{"compound": "sodium hexafluoroniobate (NaNbF₆)", "space_group": "R3̄, No. 148", "method": "ML-r²SCAN", "highest polar longitudinal frequency [cm-1]": 705}
{"compound": "YScS₃", "space_group": "P2₁/c, No. 14", "method": "ML-r2SCAN+rVV10 and r2SCAN", "highest polar longitudinal frequency [cm-1]": 405}
{"compound": "zinc hexafluoroarsenate (Zn(AsF₆)₂)", "space_group": "P1̄, No. 2", "method": "ML-r2SCAN+rVV10 and HSE06", "highest polar longitudinal frequency [cm-1]": 796}
{"compound": "SrSeF6", "space_group": "Fm-3m", "method": "ML-r²SCAN", "highest polar longitudinal frequency [cm-1]": 544}
{"compound": "Ag₂CdZrSe₂S₂", "space_group": "C2, No. 5", "method": "ML-r2SCAN and r2SCAN+rVV10", "highest polar longitudinal frequency [cm-1]": 372}
{"compound": "Cs3Ga2Cl9", "space_group": "P-3m1", "method": "ML-r2SCAN+rVV10 and r2SCAN", "highest polar longitudinal frequency [cm-1]": 325}
{"compound": "NaErCdSe₃", "space_group": "Cmcm, No. 63", "method": "ML-r2SCAN+rVV10 and r2SCAN", "highest polar longitudinal frequency [cm-1]": 225}
{"compound": "SnTiO₄", "space_group": "P1, No. 1", "method": "ML-r²SCAN", "highest polar longitudinal frequency [cm-1]": 818}
{"compound": "GdBiTe₃", "space_group": "R3m, No. 160", "method": "ML-r2SCAN and HSE06", "highest polar longitudinal frequency [cm-1]": 163}
{"compound": "Mg₂Ni₂TeSe₃", "space_group": "C2, No. 5", "method": "ML-r2SCAN+rVV10 and r2SCAN", "highest polar longitudinal frequency [cm-1]": 316}
{"compound": "K₃NaMgI₆", "space_group": "R3̄c, No. 167", "method": "ML-r2SCAN+U+rVV10 and HSE06", "highest polar longitudinal frequency [cm-1]": 228}
{"compound": "LiZn₃AgO₆", "space_group": "P1̄, No. 2", "method": "ML-r2SCAN and HSE06", "highest polar longitudinal frequency [cm-1]": 704}